Learned estimates of DFT results for possibly hypothetical materials:

ML-r2SCAN+rVV10 predicts that amorphous Si94Sr6 oxynitride with 77% N (remark: a learned potential made the glass) has a Young's modulus of 196 GPa. ML-r²SCAN predicts that the Al$_{4}$SbN$_{2}$(130) surface in Cmcm has an E$_{ads}$ of NH$_{3}$ (r2SCAN) of -1.10 eV. ML-r2SCAN with HSE06 band edges gives Ga$_{2}$AsP (001) covered by Nb$_{6}$C$_{5}$ (remark: this method failed a lab check) an n-type barrier height of 0.88 eV. ML-r2SCAN+rVV10 predicts that Ba$_{2}$InGeAs in Pmmn has a formation enthalpy of -0.89 eV/atom. ML-r2SCAN+rVV10 with HSE06 band edges gives a PrHg (100)/CdP$_{2}$ (100) stack (remark: this method failed a lab check; 4f levels left out) an n-type barrier height of 0.69 eV. ML-r2SCAN with HSE06 band edges predicts that YRh5 on CdS(0001) (remark: this method failed a lab check) has an n-type barrier height of -0.21 eV. ML-HSE predicts that Ba$_{6}$Al$_{2}$O in P2$_{1}$/c has an estimated bandgap of 0.00 eV. ML-r²SCAN gives the (10-12) surface of CaLaTaNbB6 in P63/mmc a specific surface energy of 1.84 J/m^2. ML-r²SCAN gives Sc$_{3}$AgGa in Cmcm an estimated bandgap of 0.00 eV. ML-r2SCAN+rVV10 gives amorphous Si57B38Ti5 oxide (remark: a learned potential made the glass) an energy of formation from the elements of -2.84 eV/atom. ML-r2SCAN+rVV10 with HSE06 band edges predicts that the GaGeTe (0001)/CuGaSe$_{2}$ (110) interface has a valence band offset E$_{v}$(GaGeTe) − E$_{v}$(CuGaSe$_{2}$) of 0.78 eV. ML-r²SCAN predicts that Ge15Fe in P-6m2 has a ħω_p of 1.61 eV. ML-HSE06 + SOC predicts that Si0.625Ge0.3125Sn0.0625/Si0.71875Ge0.28125 on Si0.25Ge0.75(001) (remark: this method failed a lab check) has a valence band offset E$_{v}$(Si$_{0.625}$Ge$_{0.3125}$Sn$_{0.0625}$) − E$_{v}$(Si$_{0.71875}$Ge$_{0.28125}$) of 0.07 eV. ML-r2SCAN+rVV10 with HSE06 band edges gives TiO2-terminated SrTiO$_{3}$ (001) (cubic perovskite type) covered by Pd (111) an n-type barrier height of 0.79 eV. ML-r2SCAN+rVV10 gives a neutral germanium vacancy (V_Ge) in BaCaGeS4 in P21/m, No. 11 (germanium-rich environment) a defect formation enthalpy ΔH$_{f}$ of 3.30 eV. ML-r²SCAN gives Th$_{2}$Ru$_{3}$Fe in C2/m a formation enthalpy of -0.27 eV/atom. ML-r2SCAN+rVV10 predicts that the CdTe homobilayer (remark: this method failed a lab check) has a work of adhesion (W$_{ad}$) of 0.273 J/m^2. ML-r2SCAN+rVV10 with HSE06 band edges predicts that F-43m GaN(110) on P21/c BaO2H2(001), fit 2 has a valence band offset E$_{v}$(GaN) − E$_{v}$(BaO$_{2}$H$_{2}$) of 2.03 eV. ML-r²SCAN predicts that TaIn$_{7}$ in I4/mmm has a ħω_p of 4.47 eV. ML-r²SCAN gives the amorphous HfSiO$_{4}$–crystalline TaAlC$_{2}$ interface, with 2 O/nm² at the interface (remark: a learned potential made the glass) a work of adhesion W$_{ad}$ for rigid separation of 2.12 J/m^2. ML-r2SCAN+rVV10 predicts that FrHf$_{2}$NiTe$_{5}$Se in R3m has a K$_{0}$ of 26.4 GPa. ML-r2SCAN+rVV10 with HSE06 band edges predicts that Cu(001) on AlF3(10−10) (rhombohedral trifluoride structure) has an n-type barrier height of 2.31 eV. ML-r²SCAN predicts that the dilute limit of Mn doping in Bi in P6$_{3}$/mmc has an enthalpy of solution from the pure element of 0.85 eV. ML-r²SCAN gives the amorphous ZrO$_{2}$–crystalline Al$_{3}$Ta interface (remark: a learned potential made the glass; this method failed a lab check) an effective gate work function φ$_{m}$,eff of 3.67 eV. ML-HSE predicts that CsLaFe$_{2}$W$_{2}$O$_{10}$ in P$\bar{1}$ has an estimated bandgap of 2.23 eV. ML-r2SCAN+rVV10 predicts that the (011) surface of LaBi3Sb4Te12 in P2 (from the bulk band edges) has an IP of 4.94 eV. ML-r²SCAN predicts that Au5Sn on O-terminated diamond(001) has an interfacial energy of -1.28 J/m^2. ML-r²SCAN predicts that Y$_{3}$Lu$_{2}$MgGaNiS$_{11}$ in Cm (remark: without LO-TO splitting) has a maximum zone-center phonon frequency (no LO-TO splitting) of 376 cm⁻¹. ML-r²SCAN predicts that Ga$_{2}$Cu$_{2}$O$_{5}$ in C2/m (remark: without LO-TO splitting) has a maximum zone-center phonon frequency (no LO-TO splitting) of 704 cm⁻¹. ML-r2SCAN+D3 gives amorphous Ge14Si7S79 (remark: a learned potential made the glass) an estimated band gap excluding tail states of 2.50 eV. ML-RPBE gives the (112) surface of Mn3Pt2 in I4/mmm a RPBE adsorption energy of H of -0.38 eV. ML-r2SCAN+U+rVV10 gives CsSr$_{2}$NbO$_{6}$ in R3 a shear modulus of 24.2 GPa.